Estimates for ideal, clean interfaces

ZrTe2 (0001) (P-3m1)/Hf3AlN (001) (Cmcm); surrogate r2SCAN+rVV10; interfacial work of separation: 1.45 J/m²
P63/mmc CuAlO2(11-20) on P21/c Mg3P2O8(011); surrogate r2SCAN+rVV10; interfacial work of separation: 1.22 J/m²
Si2CN4 (100) (Aea2)/HgCdO2 (11-1) (C2/m); surrogate r2SCAN+rVV10; interfacial work of separation: 1.29 J/m²
Ni3Se2 (10-11) (R32)/Co (0001) (P63/mmc); surrogate r2SCAN+rVV10; interfacial work of separation: 2.25 J/m²
In (101) (I4/mmm)/W2C (010) (Pbcn); surrogate r2SCAN+rVV10; interfacial work of separation: 2.69 J/m²
Mo2B (001) (I4/mcm)/In4Se3 (010) (Pnnm); surrogate r2SCAN+rVV10 (remark: this method failed a lab check: work of separation); interfacial work of separation: 1.73 J/m²
GeO2 (100) (P42/mnm)/ScTaO4 (110) (P2/c); surrogate r2SCAN+rVV10; interfacial work of separation: 1.51 J/m²
BaZrO3 (100) (Pm-3m)/BaTiO3 (100) (Amm2); surrogate r2SCAN+rVV10; interfacial work of separation: 2.9 J/m²
Tc (10-11) (P63/mmc)/BiNbO4 (010) (Pnna); surrogate r2SCAN+rVV10 (remark: this method failed a lab check: work of separation); interfacial work of separation: 1.7 J/m²
TiIr3 (111) (Pm-3m)/Ti3AlC2 (0001) (P63/mmc); surrogate r2SCAN+rVV10; interfacial work of separation: 5.71 J/m²
Mo-terminated rhombohedral MoB2-type MoB2 (0001)–W (110) interface; surrogate r2SCAN+rVV10 (remark: this method has passed no lab check, and failed one on pairs that react); interfacial work of separation: 6.25 J/m²
CdSe (10-10) (P63mc)/BaTe2 (100) (I4/mcm); surrogate r2SCAN+rVV10; interfacial work of separation: 0.8 J/m²
Sc5Si3 (10-10) (P63/mcm)/CuRhO2 (01-12) (R-3m); surrogate r2SCAN+rVV10 (remark: this method failed a lab check: work of separation); interfacial work of separation: 3.55 J/m²
NbAu2 (10-11) (P6/mmm)/Ir (100) (Fm-3m); surrogate r2SCAN+rVV10; interfacial work of separation: 4.87 J/m²
F-43m TiCoSb(110) on Pnma SrY2O4(001); surrogate r2SCAN+rVV10; interfacial work of separation: 1.48 J/m²
Mo (110) (Im-3m)/Nb3Sn (110) (Pm-3n); surrogate r2SCAN+rVV10; interfacial work of separation: 5.08 J/m²
P-6m2 WC(10-11) on P6/mmm YB2(11-20); surrogate r2SCAN+rVV10; interfacial work of separation: 4.36 J/m²
MgAg (100) (Pm-3m)/HfS2 (0001) (P-3m1); surrogate r2SCAN+rVV10 (remark: this method failed a lab check: work of separation); interfacial work of separation: 1.14 J/m²
InGaSb2 (100) (P-4m2) [zincblende (110)]/GaN (110) (F-43m); surrogate r2SCAN+rVV10; interfacial work of separation: 1.14 J/m²
RuAl(110) on N-ended Ta2N(11−21) (ε-Fe2N structure); surrogate r2SCAN+rVV10 (remark: this method has passed no lab check, and failed one on pairs that react); interfacial work of separation: 3.3 J/m²
spinel-type ZnGa2O4 (001)–NiAl (110) interface; surrogate r2SCAN+rVV10 (remark: this method failed a lab check: a work of adhesion's change between two substrates); interfacial work of separation: 1.23 J/m²
Zr3Si (100) (P42/n)/TiAl (001) (P4/mmm); surrogate r2SCAN+rVV10; interfacial work of separation: 3.9 J/m²
CuS2 (110) (Pa-3)/Sr3SiO (001) (Pnma); surrogate r2SCAN+rVV10 (remark: this method failed a lab check: work of separation); interfacial work of separation: 2.18 J/m²
Be (0001) (P63/mmc)/MgPdF6 (01-12) (R-3); surrogate r2SCAN+rVV10 (remark: this method failed a lab check: work of separation); interfacial work of separation: 2.77 J/m²